Machine-learning estimates, not calculations

Q: What does ML-predicted DFT (r2SCAN) give for $\mathrm{V_{C}}$-mediated $\mathrm{Ni_{C}}$ diffusion in 3C-SiC (doubly negative)?
A: The migration barrier is 4.35 eV.

Task: estimate the estimated hybrid DFT (HSE06) result for the $\mathrm{Na_{i}}$–$\mathrm{Y_{Si}}$ center in α-quartz SiO$_2$ in No. 154.
Answer: binding energy for $\mathrm{Y_{Si}}^{0}$ + $\mathrm{Na_{i}}^{1+}$ → ($\mathrm{Y_{Si}}$-$\mathrm{Na_{i}}$)$^{1+}$ (energy released on pairing) 0.7 eV

Q: What does ML-predicted DFT (r2SCAN) give for Re diffusing interstitially in corundum Al$_2$O$_3$ (net charge 0)?
A: The migration barrier is 2.28 eV.

Task: estimate the ML-hybrid DFT (HSE06) result for the $\mathrm{Se_{O}}$–$\mathrm{Se_{N}}$ center in Si$_2$N$_2$O in No. 36.
Answer: binding energy for neutral pair from neutral constituents (energy released on pairing) 0.39 eV

Q: What does ML-hybrid DFT (HSE06) give for the $\mathrm{F_{i}}$–$\mathrm{Be_{In}}$ center in c-In$_2$O$_3$?
A: The binding energy for $\mathrm{Be_{In}}^{0}$ + $\mathrm{F_{i}}^{0}$ → ($\mathrm{Be_{In}}$-$\mathrm{F_{i}}$)$^{0}$ (energy released on pairing) is 0.97 eV.

Task: estimate the surrogate hybrid DFT (HSE06) result for the $\mathrm{Te_{Sb}}$–$\mathrm{Li_{Ga}}$ center in zinc-blende GaSb.
Answer: binding energy for neutral pair from neutral constituents (energy released on pairing) 1.56 eV

Task: estimate the estimated hybrid DFT (HSE06) result for the $\mathrm{Sn_{Zn}}$–$\mathrm{Re_{Ga}}$ center in InGaZnO$_4$ in No. 10 (ordered alloy).
Answer: binding energy for $\mathrm{Re_{Ga}}^{2+}$ + $\mathrm{Sn_{Zn}}^{2+}$ → ($\mathrm{Re_{Ga}}$-$\mathrm{Sn_{Zn}}$)$^{4+}$ (energy released on pairing) -1.14 eV

Task: estimate the estimated hybrid DFT (HSE06) result for the $\mathrm{Si_{Ge}}$–$\mathrm{Mn_{Ge}}$ center in alpha-quartz GeO$_2$ in No. 152 (remark: shallow levels aren't counted).
Answer: charge-state transition level (1+/0) referenced to the VBM 2.18 eV

Q: What does ML-hybrid DFT (HSE06) give for the $\mathrm{Au_{Si}}$–$\mathrm{Al_{Si}}$ center in diamond cubic Si?
A: The binding energy for $\mathrm{Al_{Si}}^{1-}$ + $\mathrm{Au_{Si}}^{0}$ → ($\mathrm{Al_{Si}}$-$\mathrm{Au_{Si}}$)$^{1-}$ (energy released on pairing) is 0.71 eV.

Q: What does ML-predicted hybrid DFT (HSE06) give for Re on Ga's site next to Sn on Ga's site in beta-Ga2O3 in C2/m?
A: The binding energy for neutral pair from neutral constituents (energy released on pairing) is -0.01 eV.

Task: estimate the surrogate hybrid DFT (HSE06) result for the $\mathrm{Hf_{B}}$–$\mathrm{Ga_{N}}$ center in h-BN in No. 194.
Answer: binding energy for $\mathrm{Ga_{N}}^{1-}$ + $\mathrm{Hf_{B}}^{0}$ → ($\mathrm{Ga_{N}}$-$\mathrm{Hf_{B}}$)$^{1-}$ (energy released on pairing) 3.47 eV

Q: What does ML-hybrid DFT (HSE06) give for the $\mathrm{Cd_{Zr}}$–$\mathrm{As_{Zr}}$ center in monoclinic ZrO$_2$ in No. 14?
A: The binding energy for $\mathrm{As_{Zr}}^{1+}$ + $\mathrm{Cd_{Zr}}^{0}$ → ($\mathrm{As_{Zr}}$-$\mathrm{Cd_{Zr}}$)$^{1+}$ (energy released on pairing) is 0.6 eV.

Q: What does surrogate DFT (r2SCAN) give for I diffusing interstitially in fluorite-type CaF$_2$ (singly positive)?
A: The migration barrier is 1.14 eV.

Q: What does ML-estimated hybrid DFT (HSE06) give for the $\mathrm{Li_{i}}$–$\mathrm{Sn_{Ga}}$ center in zinc-blende GaAs?
A: The binding energy for $\mathrm{Sn_{Ga}}^{1+}$ + $\mathrm{Li_{i}}^{1+}$ + 2 e⁻ → ($\mathrm{Sn_{Ga}}$-$\mathrm{Li_{i}}$)$^{0}$ (energy released on pairing) is -0.05 eV.

Task: estimate the ML-estimated hybrid DFT (HSE06) result for the $\mathrm{Na_{Be}}$–$\mathrm{Ge_{Be}}$ center in wurtzite BeO in No. 186.
Answer: binding energy for $\mathrm{Ge_{Be}}^{0}$ + $\mathrm{Na_{Be}}^{1-}$ → ($\mathrm{Ge_{Be}}$-$\mathrm{Na_{Be}}$)$^{1-}$ (energy released on pairing) 0.27 eV

Task: estimate the estimated hybrid DFT (HSE06) result for the $\mathrm{H_{i}}$–$\mathrm{Si_{Sn}}$ center in tetragonal SnO.
Answer: binding energy for $\mathrm{Si_{Sn}}^{0}$ + $\mathrm{H_{i}}^{1+}$ → ($\mathrm{Si_{Sn}}$-$\mathrm{H_{i}}$)$^{1+}$ (energy released on pairing) 0.44 eV